A fitted model's guesses for real and hypothetical materials (not simulated directly):

Crystal  Space group  Functional  Clamped-ion dielectric permittivity ε(∞)
AgGa(SeS4)2  C2/m  ML-DFT-HSE06  6.64